Learned estimates of DFT results (not calculations)

When NaBa$_2$LaSe$_4$ in P2/m is calculated with ML-r²SCAN+rVV10 shifted to the HSE06 gap, the zero-frequency electronic refractive index is 2.3.

When Na$_5$YO$_4$ in Immm is calculated with ML-r²SCAN shifted to the HSE06 gap, the zero-frequency electronic refractive index is 1.7.

We ran ML-r²SCAN+U shifted to the HSE06 gap on Na$_2$Mo$_3$F$_{20}$ in P$\bar{3}$ and found that its zero-frequency electronic refractive index is 1.6.

When C$_{25}$H$_{28}$N$_2$O$_{12}$Ta$_2$ in P1 is calculated with ML-r²SCAN+rVV10 shifted to the HSE06 gap, the zero-frequency electronic refractive index is 1.7.

When Ca26MgF54 in Fm-3m is calculated with ML-r²SCAN shifted to the HSE06 gap, the zero-frequency electronic refractive index is 1.45.

We ran ML-r²SCAN shifted to the HSE06 gap on SrCdAsF in P4/nmm and found that its zero-frequency electronic refractive index is 2.8.

We ran ML-r²SCAN shifted to the HSE06 gap on Sb$_2$Mo$_3$O$_{12}$ in P2$_1$/c and found that its zero-frequency electronic refractive index is 2.2.

We ran ML-r²SCAN shifted to the HSE06 gap on MgZnZrO$_4$ in Imma and found that its zero-frequency electronic refractive index is 1.9.

We ran ML-r²SCAN shifted to the HSE06 gap on Tb$_4$N$_2$S$_3$ in C2/m and found that its zero-frequency electronic refractive index is 2.4.

We ran ML-r²SCAN shifted to the HSE06 gap on La$_2$Si$_3$O$_9$ in P6$_3$/m and found that its zero-frequency electronic refractive index is 1.7.

We ran ML-r²SCAN shifted to the HSE06 gap on CdCa$_2$PdO$_5$ in Immm and found that its zero-frequency electronic refractive index is 2.3.

When Cs$_3$(Al$_{12}$H$_{12}$)At in R$\bar{3}$m is calculated with ML-r²SCAN shifted to the HSE06 gap + SOC, the zero-frequency electronic refractive index is 2.3.

We ran ML-r²SCAN+rVV10 shifted to the HSE06 gap on Ca$_2$AgBiSe$_4$ in P321 and found that its zero-frequency electronic refractive index is 3.0.

We ran ML-r²SCAN shifted to the HSE06 gap on Zr$_3$Pb$_4$NF$_{17}$ in P2$_1$/c and found that its zero-frequency electronic refractive index is 1.8.

We ran ML-r²SCAN+rVV10 shifted to the HSE06 gap on C2H6Cd3I6N2O2 in Pnnm and found that its zero-frequency electronic refractive index is 2.0.

We ran ML-r²SCAN+rVV10 shifted to the HSE06 gap on AgAcTe2 in R-3m and found that its zero-frequency electronic refractive index is 2.9.